Hf2Pt9In (space group P4/mmm)
functional: ML-r²SCAN
plasma energy ħω_p: 2.9 eV

Ga1 Ge7 La2 (space group P4mm)
functional: ML-r²SCAN
plasma energy ħω_p: 4.8 eV

TlCr4TeSe4O4 (space group Amm2)
functional: ML-r²SCAN
plasma energy ħω_p: 2.3 eV

La2Mg7Al9Ni3As4Ir3 (space group P-4m2)
functional: ML-r²SCAN
plasma energy ħω_p: 3.3 eV

Hf2 N1 Si2 (space group P4/mbm)
functional: ML-r²SCAN
plasma energy ħω_p: 4.1 eV

Sc2Rh5B4 (space group Fmmm)
functional: ML-r²SCAN
plasma energy ħω_p: 3.4 eV

Au1 B1 Pd3 (space group Amm2)
functional: ML-r²SCAN
plasma energy ħω_p: 5.4 eV

Ba1 Bi4 Ca1 Ga1 (space group Cm)
functional: ML-r2SCAN, from the Fermi surface
mean plasma frequency: 3.8 eV

Ge3 Nb6 Pd10 Pt1 (space group R3m)
functional: ML-r2SCAN+rVV10
plasma energy ħω_p: 2.4 eV

Au4 Hf1 Mn1 (space group C2/m)
functional: ML-r²SCAN
plasma energy ħω_p: 4.2 eV

As3 Sn1 (space group Pmm2)
functional: ML-r²SCAN
plasma energy ħω_p: 5.8 eV

In8 Pb1 Sn2 (space group I4/mmm)
functional: ML-r²SCAN
plasma energy ħω_p: 7.2 eV

Cr1 Mg1 Rh4 (space group F-43m)
functional: ML-r²SCAN
plasma energy ħω_p: 4.3 eV

Ta6NbPt (space group Amm2)
functional: ML-r²SCAN
plasma energy ħω_p: 5.2 eV

Co1 Mo1 V2 (space group P4/mmm)
functional: ML-r²SCAN
plasma energy ħω_p: 4.5 eV

Pt6 Sb1 Sn1 (space group P21/c)
functional: ML-r²SCAN
plasma energy ħω_p: 3.0 eV